rhombohedral Ti8C5O3 [No. 166] by ML-DFT (r2SCAN) -> rms Fermi velocity 4.4 ×10⁵ m/s
CaPd2Au3 [P6/mmm] by ML-DFT (r2SCAN) -> permittivity at 633 nm (ε1) -6
Sc3Mg2Pd2 [C2/m] by ML-DFT (r2SCAN) -> Debye temperature 305 K
monoclinic intermetallic Ca4Al8Ag3Sn [No. 10] by ML-DFT (r2SCAN) -> interband ε2 (3 eV) 14
monoclinic Sb8N2Se [No. 12] by ML-DFT (r2SCAN) -> reflectance (550 nm) 59 %
orthorhombic Mg4Nb2Ni5H2O15 [No. 19] by ML-r²SCAN+U -> distance to the next conduction band of its spin 0.0 eV
monoclinic MgSe4O8F4 [No. 5] by ML-r²SCAN+U -> density 3.6 g/cm³
rhombohedral intermetallic SrAg8In3 [No. 160] by ML-DFT (r2SCAN) -> sunlight absorbed by an opaque piece 25 %